Rough figures, taken from calculations and perturbed at random

Calculations on Ga on the Zr sublattice immediately neighbouring the Mg-on-Zr substitution in monoclinic ZrO2 with approximate HSE06 (remark: the host may rearrange around Ga_Zr–Mg_Zr(0); the host may rearrange around Ga_Zr–Mg_Zr(-1)) yield a 0/-1 charge-state transition energy above the VBM of 0.67 eV.

Calculations on the La_Hf-Y_Hf complex in HfO2 [Pca21] with approximate HSE06 yield a stabilization energy of the pair in La_Hf(0) + Y_Hf(0) → La_Hf–Y_Hf(0) of 0.63 eV.

With approximate HSE06, we obtain for Al on Mg's site next to a vacancy of O in MgO [Fm-3m] (remark: at or just beyond a band edge in HSE06) a transition level above valence band (+1/0) of 6.22 eV.

With approximate HSE06, we obtain for a nearest-neighbor pair of nitrogen on the oxygen site and boron at a silicon site in sinoite (Si2N2O) a binding energy of the pair in charge state +2 of 1.7 eV.

Calculations on a nearest-neighbor pair of a V_B vacancy and C substituting for N in BN [F-43m] with approximate HSE06 (remark: C_N–v_B(-3) may not be converged; C_N–v_B can rearrange into a lower defect) yield a (-2/-3) level measured from the valence band maximum of 4.77 eV.

Calculations on Ge on Si's site next to interstitial F in silicon with approximate HSE06 yield a binding energy of the complex formed via Ge_Si(0) + F_i(-1) → Ge_Si–F_i(-1) of -0.1 eV.

Calculations on a complex of substitutional Cl on the S sublattice and Re in place of one Mo atom in bulk 2H-MoS2 with approximate HSE06 yield a distance of the +1/0 level below the conduction band of 0.99 eV.

Calculations on a nearest-neighbor pair of substitutional Si on the Ga sublattice and C at an O site in β-Ga2O3 [C2/m] with approximate HSE06 yield a transition level above valence band (+1/0) of 3.03 eV.

With approximate HSE06, we obtain for the Zr_Y-O_i complex in bixbyite Y2O3 a binding energy when E_F lies at the conduction band's bottom of -0.05 eV.

Calculations on C_int in charge state 0 in GaAs (zinc-blende, unpaired electrons: 2) with approximate HSE06 (remark: The search reached its limit of time before it had tried every likely hop, so a lower path is likelier than usual; If the spin changes on the way, to 0 unpaired electrons, the barrier in r2SCAN could be as low as 0.86 eV; If the spin changes on the way, to 0 unpaired electrons, the barrier in HSE06 could be as low as 0.87 eV) yield a migration enthalpy (in all three dimensions) of 0.89 eV.

Calculations on Mg on Al's site next to Y on Al's site in corundum (Al2O3) with approximate HSE06 yield a 0/-1 thermodynamic level below the CBM of 7.1 eV.

With approximate HSE06, we obtain for the Mg_Si-C_i pair in 4H-SiC [P63mc] (remark: Mg_Si–C_i can rearrange into a lower defect) a pair binding energy (Mg_Si(-2) + C_i(0) → Mg_Si–C_i(-2)) of 1.51 eV.

With approximate HSE06, we obtain for migration of interstitial arsenic in WSe2 [P63/mmc] (bulk 2H, charge 0, unpaired electrons: 1) a rate-limiting migration barrier (within the (0 0 1) plane) of 0.61 eV.

Calculations on Pd(i) [0] in wurtzite AlN with approximate r2SCAN yield an energy barrier for diffusion (excluding formation) (within the (0 0 1) plane) of 1.12 eV.

With approximate HSE06, we obtain for C replacing a N atom next to F on the N site in wurtzite GaN an energy released by the reaction C_N(-1) + F_N(0) → C_N–F_N(-1) of 0.04 eV.

With approximate HSE06, we obtain for the nearest-neighbour configuration of a vacant Ge site and the Hf_Ge substitutional defect in quartz-type GeO2 (remark: the host may rearrange around Hf_Ge–v_Ge(+2); a lower state of Hf_Ge–v_Ge(+2) may be missing; v_Ge can rearrange into a lower defect) a binding energy associated with Hf_Ge(+1) + v_Ge(0) + h⁺ → Hf_Ge–v_Ge(+2) of 2.49 eV.